Q: What does ML-HSE06 + spin-orbit coupling give for the In₀.₁₈₇₅Ga₀.₈₁₂₅As₀.₀₆₂₅Sb₀.₉₃₇₅/InAs interface (substrate: GaAs(001)) (remark: this method failed a lab check)?
A: The conduction band offset (InAs relative to In₀.₁₈₇₅Ga₀.₈₁₂₅As₀.₀₆₂₅Sb₀.₉₃₇₅) is -0.62 eV.

Q: What does ML-r²SCAN give for the tetragonal V₆OsRh(1 0 1) surface in I4/mmm?
A: The work function φ is 3.91 eV.

Q: What does ML-HSE06 give for the As(Al) defect in orthorhombic YMgAlSe₄ in Imma (remark: further charges may be stable)?
A: The (+1/0) level relative to the valence band maximum is 0.58 eV.

Q: What does ML-r²SCAN give for tetragonal Ca₂Zn₃TeS₄ in I4̄m2?
A: The static εr is 10.6.

Q: What does ML-r2SCAN+U+rVV10 give for rhombohedral Mn₉CdHg₂Cl₂₄ in R3̄m (remark: without LO-TO splitting)?
A: The maximum zone-center phonon frequency (no LO-TO splitting) is 288 1/cm.

Task: estimate the ML-r2SCAN+rVV10 result for a film of Cu₂ZnGeSe₄(001) on InGaZnO₄(112̄0) (remark: this method failed a lab check).
Answer: work of separation per unit area 0.82 J/m²

Q: What does ML-r²SCAN give for orthorhombic C₁₇H₁₃NO₄ in Pmm2 (remark: without LO-TO splitting)?
A: The maximum zone-center phonon frequency (no LO-TO splitting) is 3242 1/cm.

Task: estimate the ML model of the study of a defect (r2SCAN+rVV10, against HSE06's band edges) result for interstitial H in BiSnI5 in C2/m (remark: further charges may be stable).
Answer: defect formation energy (DFE) with EF at the center of the band gap, under defect-favoring growth conditions 1.73 eV

Task: estimate the ML-r²SCAN result for the TaB₂/GaN(0001̄) interface.
Answer: interface energy E_int 0.08 J/m²

Task: estimate the ML-r2SCAN+rVV10 result for 1L WSSe (Se side down) supported on Sb(0001).
Answer: work of separation without relaxation 0.25 J/m²

Task: estimate the ML-r²SCAN result for Mg7Cl2F12 in P-6.
Answer: CBM effective mass 0.52 m0

Q: What does ML-r2SCAN with hybrid band edges give for amorphous Si0.8La0.2O1.16N0.5 on 4H-SiC (remark: a learned potential made the glass; this method failed a lab check)?
A: The conduction band offset (barrier for electrons) is 2.10 eV.

Task: estimate the ML-r²SCAN result for the (010) surface of Zn2TiGeN4 in Pmn21.
Answer: H adsorption energy (r2SCAN) -0.03 eV

Task: estimate the ML-r²SCAN result for Ta2N in Pnnm.
Answer: shear modulus of elasticity 154 GPa

Task: estimate the ML-r²SCAN result for monoclinic CaCuTa₂O₇ in P2₁/c.
Answer: effective mass of holes 11.4 m0

Q: What does ML-r2SCAN+rVV10, without spin-orbit coupling, over all directions give for trigonal Li₂TiCl₆ in P3̄1m?
A: The CBM effective mass is 7.3 m0.

Task: estimate the ML-r2SCAN+rVV10 with HSE06 band edges result for P63/mmc Re(10-10) on P-4m2 InGaAs2(100) [zincblende (110)] (remark: this method failed a lab check).
Answer: Schottky barrier Φn -0.10 eV

Task: estimate the ML-r2SCAN with HSE06 band edges result for the PtZn/Ge(111) interface (remark: this method failed a lab check).
Answer: Schottky barrier Φn 0.66 eV

Q: What does ML-r²SCAN give for CsFeGeO4 in P-3m1?
A: The CBM effective mass is 16.7 m0.

Q: What does ML-r2SCAN+rVV10 with HSE06 band edges give for a film of IrGe(001) on SnO(001) (remark: this method failed a lab check)?
A: The Schottky barrier Φn is -0.18 eV.

Task: estimate the ML-r2SCAN, from the Fermi surface result for trigonal Pt₂SnS₃ in P3̄m1.
Answer: mean free-carrier plasma frequency ωpl 2.63 eV

Task: estimate the ML-r²SCAN result for the rhombohedral Co₄S₃As(011̄2) surface in R3.
Answer: H adsorption energy (r2SCAN) -0.10 eV

Q: What does an ML model of the study of a defect (r2SCAN, against HSE06's band edges) give for the V(O) defect in cubic Ba₂Ge₃O₈ in P4₃32 (remark: further charges may be stable)?
A: The defect formation energy (DFE) with EF at the center of the band gap, under defect-favoring growth conditions is 0.28 eV.

Q: What does ML-r2SCAN+rVV10 with HSE06 band edges give for a film of NiB(010) on KZnF₃(110) (remark: this method failed a lab check)?
A: The Schottky barrier Φn is 2.24 eV.

Q: What does ML-r2SCAN+rVV10 give for amorphous Mo78Y15Zn7 oxide (remark: a learned potential made the glass)?
A: The Young's modulus E is 46.8 GPa.

Task: estimate the ML-HSE06 result for monoclinic Pb₂P₂Se₆ in P2₁/c.
Answer: estimated band gap 2.27 eV

Task: estimate the ML-r²SCAN result for the hexagonal MoAl₂(213̄0) surface in P6₃/mmc.
Answer: work function φ 4.27 eV

Task: estimate the ML-r2SCAN+rVV10 result for the V(S)× defect in rhombohedral Tl₄YAc₃S₈ in R3̄m (sulfur-rich environment).
Answer: E_form 4.45 eV

Task: estimate the ML-r2SCAN+rVV10 with HSE06 band edges result for YOF(0001) with a FeSi(110) overlayer.
Answer: valence band offset (FeSi relative to YOF) 2.78 eV

Task: estimate the ML-r²SCAN result for non-crystalline Al₀.₄₃Ge₀.₄Sc₀.₁₇O₁.₇ (remark: a learned potential made the glass).
Answer: estimated E_gap (incl. tail states) 3.83 eV

Q: What does ML-r2SCAN+rVV10 on a learned potential's paths give for S vacancy migration in cubic RbErS₂ in Fm3̄m (ion charge: -2, path: the easiest)?
A: The activation barrier for hopping is 1.49 eV.

Q: What does ML-HSE06 give for triclinic Li₁₂H₂₀C₄N₂O in P1?
A: The estimated band gap is 4.76 eV.